# Learned estimates of DFT results for real and hypothetical materials (not calculations)

Within ML-r2SCAN+rVV10, WC(11-20) [P-6m2] on a NaInS$_{2}$(10-14) [R-3m] substrate is found to have an interface dipole of 1.07 eV.
KF(100) [Fm-3m] on a BaAgSb(0001) [P6$_{3}$/mmc] substrate was studied in ML-r2SCAN+rVV10, where its interface dipole equals -0.63 eV.
ZrTe(11-20) [P-6m2] on a CsCuO(110) [Cmcm] substrate was studied in ML-r2SCAN+rVV10, where its interface dipole equals 2.45 eV.
TcP$_{3}$(100) [Pnma] on a Ge(100) [Fd-3m] substrate, coincidence cell 4 was studied in ML-r2SCAN+rVV10, where its interface dipole equals 0.35 eV.
Within ML-r2SCAN+rVV10, Pt(110) [Fm-3m] on a Ca$_{2}$Al$_{2}$O$_{5}$(010) [Ima2] substrate is found to have an interface dipole of 0.76 eV.
P-4m2 AlGaAs2(001) [zincblende (100)] on Pmc21 AlGaN2(010) [wurtzite (10-10)] was studied in ML-r2SCAN+rVV10, where its interface dipole equals -0.09 eV.
Within ML-r2SCAN+rVV10, Fm-3m Ar(111) on P-3m1 BaMg2Sb2(0001) is found to have an interface dipole of -0.40 eV.
Within ML-r2SCAN+rVV10, Ta(100) [Im-3m] on an AgAuF$_{4}$(100) [I4/mcm] substrate is found to have an interface dipole of -2.24 eV.